# A fitted model's guesses for materials that may not exist

We ran ML-r2SCAN meta-GGA on the (01-15) facet of rhombohedral MoTh2Nd2O10 in R-3m (remark: 4f levels left out) and found that its VBM depth below vacuum is 6.10 eV.
We ran ML-r²SCAN+rVV10 with HSE06 band edges on a V3Sn(110) (Pm-3n) contact on Cu2O(111) (Pn-3m) (remark: this method failed a lab check) and found that its Schottky barrier Φn is 0.71 eV.
When v(Ta)^× in monoclinic NbTaTi4O13 in P2/m (Ta-rich) is calculated with ML-r2SCAN meta-GGA, the defect formation energy is 15.09 eV.
When a Ti(0001) (P63/mmc) contact on BaO(100) (Fm-3m) is calculated with ML-r²SCAN+rVV10 with HSE06 band edges (remark: this method failed a lab check), the Schottky barrier Φn is 0.02 eV.
We ran ML-r²SCAN+rVV10 with HSE06 band edges on a Tm(10-10) (P63/mmc) contact on La2SiO5(010) (P21/c), fit 3 (remark: this method failed a lab check; 4f levels left out) and found that its Schottky barrier Φn is 1.35 eV.
When O(Se) in trigonal HfSe2 in P-3m1 (in the growth that favours it most) is calculated with ML-r²SCAN+rVV10 with HSE06 band edges (remark: further charges may be stable), the formation energy (EF = Eg/2) is 0.61 eV.
When CsF(100) (Fm-3m) on top of SnSb2Te4(0001) (R-3m) is calculated with ML-r²SCAN+rVV10 (remark: this method failed a lab check), the work of separation per unit area is 0.20 J/m^2.
When a-La0.52Sc0.3Ge0.18O1.59 is calculated with ML-r²SCAN+rVV10 (remark: a learned potential made the glass), the E is 92 GPa.
When monoclinic CaAg2GeTeS3 in Cm is calculated with ML-r2SCAN meta-GGA, the direction-averaged phonon thermal conductivity of the isotopically pure crystal at 300 K from the Boltzmann transport equation with r2SCAN is 0.50 W m⁻¹ K⁻¹.
We ran ML-r²SCAN+rVV10 on a-B0.8Nb0.2O1.7 (remark: a learned potential made the glass) and found that its density is 2.60 g/cm3.
We ran ML-r2SCAN meta-GGA on the Ni2B/InAlAs2(110) interface and found that its energy per unit interface area is 1.21 J/m^2.
We ran ML-r2SCAN meta-GGA on orthorhombic Cr14Co2SiNi14O in Pnc2 and found that its ωp is 1.68 eV.
When amorphous Ge9Si16S57Se18 is calculated with ML-r²SCAN+D3 (remark: a learned potential made the glass), the estimated Eg excluding tail states is 2.37 eV.
We ran ML-r2SCAN meta-GGA on monoclinic Gd2Na2B2TeO10 in P21/c and found that its bulk modulus is 105 GPa.
When tetragonal IrMn3Si in P4/nmm is calculated with ML-r2SCAN meta-GGA, the bulk modulus is 138 GPa.
We ran ML-r²SCAN with HSE06 band edges on Ni(Zr) in rhombohedral Zr7Sr2O16 in R-3 (in the growth that favours it most) (remark: further charges may be stable) and found that its formation energy (EF = Eg/2) is 1.01 eV.
When tetragonal MgF2 in I-42m is calculated with ML-HSE06 hybrid DFT, the estimated VBM–CBM gap is 8.81 eV.
When Li on Be's site in MgBeS2 in I-42d (in the growth that favours it most) is calculated with ML-r²SCAN with HSE06 band edges (remark: further charges may be stable), the formation energy (EF = Eg/2) is 0.15 eV.
When orthorhombic PtSi7O16 in Fmmm is calculated with ML-r2SCAN meta-GGA, the estimated VBM–CBM gap is 2.46 eV.
When YGa3Cu4Te8 in P-1 is calculated with ML-r2SCAN meta-GGA, the modulus of rigidity (G) is 22.8 GPa.
We ran ML-r2SCAN meta-GGA on tetragonal Nb4BaO6 in P4/mmm and found that its ρ(300 K) is 26.3 uOhm cm.
When amorphous Al18Sn21Si8Te53 is calculated with ML-r²SCAN+rVV10 (remark: a learned potential made the glass), the density is 5.07 g/cm3.
When the (01-12) facet of rhombohedral Bi2TlS4 in R-3m is calculated with ML-RPBE, the RPBE adsorption energy of CO is -0.10 eV.
We ran ML-r2SCAN meta-GGA on Pd alloyed with Li (T = 650 K) and found that its grain-boundary segregation free energy ΔG_seg is -0.01 eV.
We ran ML-r2SCAN meta-GGA on rhombohedral LiBS2 in R3c and found that its formation energy from the elements is -0.87 eV/atom.
When orthorhombic YLaSiS5 in P212121 is calculated with ML-r²SCAN and r²SCAN+rVV10, the high-frequency dielectric constant ε∞ is 6.30.
We ran ML-r²SCAN+rVV10 on the (301) facet of monoclinic SnZn3PN5 in P21 and found that its VBM depth below vacuum is 5.24 eV.
We ran ML-r²SCAN+rVV10 on the (010) surface of CoAl4Sb5 in Imm2 and found that its specific surface energy is 0.76 J/m^2.
We ran ML-r2SCAN meta-GGA on amorphous Hf85Al11Mg4 oxynitride with 5% N (remark: a learned potential made the glass) and found that its static dielectric constant is 18.6.
We ran an ML model of a dielectric-dependent hybrid + SOC on the β-Ga1.5In0.5O3/β-Al0.5In0.25Ga1.25O3 heterojunction, strained to β-In0.25Ga1.75O3 (001) (remark: this method failed a lab check) and found that its valence band lineup (β-In0.5Ga1.5O3 measured from β-Al0.5In0.25Ga1.25O3) is -0.01 eV.
We ran ML-r²SCAN+U on trigonal RhNiRbF6 in P312 and found that its estimated VBM–CBM gap is 2.84 eV.
We ran ML-r²SCAN+rVV10 with HSE06 band edges on the CaZnF4(112) (I41/a)/HfO2(110) (Fm-3m) heterointerface and found that its valence band lineup (CaZnF4 measured from HfO2) is -2.44 eV.